| compound | symmetry | case | method | remark | result |
|---|---|---|---|---|---|
| Fe₃Sb(110) surface | No. 221 | - | ML-r2SCAN meta-GGA | - | vacuum work function 4.23 eV |
| NaN | P212121 | - | ML-r2SCAN meta-GGA | - | compression modulus 36.0 GPa |
| Cs₂Na₂ZrO₄ | No. 121 | - | ML-GW (G0W0 from r2SCAN) | - | estimated energy gap 5.84 eV |
| cubic HfO₂ (110)/SrO₂ (001) | - | - | ML-r2SCAN+rVV10 with HSE06 band edges | - | valence band offset (HfO₂ relative to SrO₂) -0.44 eV |
| LaTa₇Be₄SeO₂₆ | No. 5 | - | ML-HSE06 hybrid DFT | - | ion-clamped dielectric constant 4.37 |
| copper indium oxide (CuInO₂) | No. 194 | H interstitial, at the chemical potential limit most favorable to the defect | ML-r2SCAN with HSE06 band edges | further charges may be stable | defect formation energy at mid-gap 1.44 eV |
| Sr₂InVO₆ | No. 14 | - | ML-r2SCAN meta-GGA | - | hole mass 3.3 m_e |
| β-Al₀.₅In₀.₂₅Ga₁.₂₅O₃/β-AlIn₀.₅Ga₀.₅O₃ heterojunction grown on β-Al₀.₇₅In₀.₅Ga₀.₇₅O₃(001) | - | - | an ML model of a dielectric-dependent hybrid + spin-orbit coupling | this method failed a lab check | valence band offset (β-Al₀.₅In₀.₂₅Ga₁.₂₅O₃ relative to β-AlIn₀.₅Ga₀.₅O₃) 0.13 eV |
| Ni₃Ge/diamond (100) interface | - | - | ML-r2SCAN meta-GGA | - | interface energy E_int 3.78 J/m2 |
| amorphous Mg60Al35Si5 oxide | - | - | ML-r2SCAN meta-GGA | a learned potential made the glass | per-atom formation energy -2.93 eV per atom |
| melt-quenched amorphous zirconium zinc silicon oxide (Zr₀.₆₅Zn₀.₂₁Si₀.₁₄O₁.₇₉) | - | - | ML-r2SCAN meta-GGA | a learned potential made the glass | εs 18.8 |
| TaNi₃/GaSb (100) interface | - | - | ML-r2SCAN meta-GGA | - | interface energy E_int 0.90 J/m2 |
| Be₆AlCr₅Ge₃S₂₀(100) surface | No. 216 | from the bulk band edges | ML-r2SCAN meta-GGA | - | ionization potential 5.30 eV |
| RhPSe | P213 | O on Se's site, in the growth that favours it most | ML-r2SCAN with HSE06 band edges | further charges may be stable | defect formation energy at mid-gap 1.56 eV |
| SrNi2As | Pnma | - | ML-r2SCAN meta-GGA | - | plasma energy ħω_p 2.05 eV |
| Y₃O₂(SO₃)₂Cl | No. 62 | - | ML-HSE06 hybrid DFT | - | estimated energy gap 5.83 eV |
| AsCrCu₁₁ | No. 12 | - | ML-r2SCAN meta-GGA | - | estimated energy gap 0.00 eV |
| KIn₃Se₄ | No. 97 | - | ML-r2SCAN+rVV10 | - | estimated energy gap 1.50 eV |
| tantalum in aluminum at 450 K | - | - | ML-r2SCAN meta-GGA | - | segregation free energy at grain boundaries (ΔF_seg) -0.32 eV |
| CaAsO₃ | No. 2 | - | ML-r2SCAN+U | - | compression modulus 57 GPa |
| CoSi (111) on top of In₄Te₃ (010) | - | - | ML-r2SCAN+rVV10 with HSE06 band edges | this method failed a lab check | n-type Schottky barrier height 0.26 eV |
| amorphous Ge16Ag9Se50S25 | - | - | ML-r2SCAN with HSE06's shift | a learned potential made the glass; this method failed a lab check | estimated Tauc optical gap 1.37 eV |
| Al₄In₃Sb₄As₃ | No. 36 | In and Al on each other's sites, charge: 0 | ML-r2SCAN+rVV10 | - | formation energy of a close antisite pair -0.04 eV |
| Fd-3m LuRh2(110) on P42/mnm CoF2(110) | - | - | ML-r2SCAN+rVV10 with HSE06 band edges | this method failed a lab check | n-type Schottky barrier height 2.30 eV |
| Nb₂Se₃ (10-1) on top of Pb₂OClF (010) | - | - | ML-r2SCAN+rVV10 with HSE06 band edges | this method failed a lab check | n-type Schottky barrier height 0.82 eV |
| C₈H₈N₂OS | No. 2 | neutral vacant O site, O-rich growth conditions | ML-r2SCAN+rVV10 | - | E_form 2.71 eV |
| melt-quenched amorphous Se-Si-Te-Ge (17 at.% Si, 15 at.% Te and 12 at.% Ge, balance Se) | - | - | ML-HSE06 hybrid DFT | a learned potential made the glass | estimated energy gap excluding band tails 2.19 eV |
| ZnGe2I6 | Fdd2 | Te on I's site | an ML model of the study of a defect (r2SCAN+rVV10, against HSE06's band edges, with one trapped carrier's self-interaction removed) | further charges may be stable | E_form (mid-gap Fermi level, growth conditions favoring the defect) 0.23 eV |
| Sc2SnO | P3121 | - | ML-r2SCAN meta-GGA | - | ΔEf -1.93 eV per atom |
| ZnPd4 | P4/mbm | (110) surface | ML-r2SCAN meta-GGA | - | vacuum work function 4.84 eV |
| CdInGaTe4 | I-4 | In on Te's site | ML-r2SCAN+rVV10 with HSE06 band edges | further charges may be stable | ε(1+/0) − Ev 0.99 eV |
| Cu2Tc2SF10 | I41/amd | - | ML-HSE06 hybrid DFT | - | estimated energy gap 1.99 eV |